Surrogate-model predictions

At the surrogate r2SCAN level, S on the O site paired with a O vacancy [+2] in tetragonal ZrO2 shows a kinetic barrier to long-range diffusion of 1.47 eV.